Compound & Symmetry & Case & Theory & Remark & Result \\
\hline
Au1 N1 Sr4 & I4₁/a & - & ML-DFT-r2SCAN & - & estimated band gap 0.00 eV \\
HfNbNi6 & P-6m2 & - & ML-DFT-r2SCAN & - & plasma frequency ωp 3.07 eV \\
Na3Mg2US6 & C2/m & - & ML-DFT-HSE06 & - & estimated band gap 2.88 eV \\
Hf3Rh5 on CdSe(10-10) & - & - & ML-DFT-r2SCAN & - & areal energy density of the interface 0.68 J/m2 \\
ScNi₂(100) [Fd-3m] contact to Bi₂Te₃(0001) [R-3m] & - & - & ML-r2SCAN+rVV10 with HSE06 band edges & this method failed a lab check & n-type SBH -0.53 eV \\
Chevrel-phase SrMo₆S₈ & - & interchange of one S atom and one Sr atom, charge: 0 & ML-r2SCAN+rVV10 & - & formation energy of a close antisite pair 4.91 eV \\
As1 N4 Ti3 & Pm-3m & - & ML-DFT-PBEsol & - & G 115 GPa \\
H2 O9 Se4 & P1 & - & ML-DFT-r2SCAN & - & ion-clamped dielectric constant (r²SCAN) 3.28 \\